| Crystal | Space group | System | Theory | Remark | Result |
|---|---|---|---|---|---|
| Zn2MgO3 | Cmc21 | - | ML-HSE06 with spin-orbit coupling where it matters, over all directions | - | CBM effective mass 0.30 m₀ |
| gadolinium aluminum iodide (Gd3AlI3) | Pm-3m | (211) face | ML-RPBE | - | ΔE_H (RPBE) -0.37 eV |
| hexagonal ZnS(0001)A [4H polytype] grown on WS2(0001) | - | - | ML-r2SCAN+rVV10 with HSE06 band edges | - | valence band offset ΔEv (positive if lower in WS2) -1.68 eV |
| potassium iron niobium selenide (KFe2NbSe4) | F-43m | point defect Nb(Fe) | ML-hybrid DFT (HSE06) | further charges may be stable | transition level ε(−/0) measured from the VBM 1.42 eV |
| SrAg3Au9 | C2/m | - | ML-DFT (r2SCAN) | - | plasma energy ħω_p 5.32 eV |
| Sr0.5Pb0.5TiO3/Ba0.5Pb0.5HfO3 on YLuO3(001) | - | - | an ML model of a dielectric-dependent hybrid+SOC | this method failed a lab check | valence band offset ΔEv (positive if lower in Ba0.5Pb0.5HfO3) 0.43 eV |
| P-3m1 TiS2(0001) on Cmcm La3TaO7(001) | - | - | ML-r2SCAN+rVV10 | this method failed a lab check | interface separation energy 0.46 J/m² |
| zinc manganese arsenide (Zn5MnAs2) | I4/mcm | - | ML-r2SCAN, quasi-harmonic to first order | - | mean linear thermal expansion coefficient at room temperature from r2SCAN 21.7 ppm/K |
| PtGePd | P42/mmc | (100) surface | ML-DFT (r2SCAN) | - | E_vac − EF 4.80 eV |
| Fe7K4La6O24Pd3 | C2221 | - | ML-r2SCAN+U+rVV10 | - | enthalpy of formation -2.32 eV atom⁻¹ |
| magnesium manganese germanide (MgMnGe) | P-62m | - | ML-DFT (r2SCAN) | - | intrinsic resistivity at 300 K 80 uOhm cm |
| Al | I41/amd | dilute Sb dopant | ML-DFT (r2SCAN) | - | solution energy relative to the elemental solute 1.21 eV |